Estimated by a model fitted to DFT

Formula, Space group, Case, Functional, Result
InGaZnO4, P2/m, "Sc on Zn's site next to Ti on In's site, an ordered alloy", estimated HSE06, E_bind for Sc_Zn⁺ + Ti_In⁺ -> (Sc_Zn–Ti_In)²⁺ (> 0 is attractive) -0.18 eV
AlAs (aluminium arsenide), F4̄3m, "Sbᵢ diffusion, zinc-blende, singly positive", ML-r2SCAN, migration barrier 1.1 eV
YOF (yttrium oxide fluoride), R3̄m, "Mnᵢ diffusion, rhombohedral, net charge 0", estimated HSE06, migration barrier 1.74 eV
HfZrO₄ (hafnium zirconate), Pc, "(Mg_Hf + Zrᵢ) complex, ordered alloy", estimated HSE06, E_bind for Mg_Hf²⁻ + Zrᵢ⁺ -> (Mg_Hf–Zrᵢ)⁻ (> 0 is attractive) 0.97 eV
diamond cubic elemental silicon, -, (Bi_Si + Naᵢ) complex, ML-predicted HSE06, E_bind for EF at the CBM (> 0 is attractive) 0.18 eV
MgO, Fm-3m, "P migration by the vacancy mechanism, rock-salt, on O's site, paired with a vacancy of O, charge +1", ML-estimated HSE06, migration barrier 3.01 eV
wurtzite ZnO, P63mc, B on Zn's site next to interstitial N, surrogate HSE06, E_bind for B_Zn⁺ + Nᵢ⁺ -> (B_Zn–Nᵢ)²⁺ (> 0 is attractive) 0.43 eV
SiC, P63mc, "In migration by the interstitial mechanism, 4H, charge +1", ML-r2SCAN, migration barrier 2.21 eV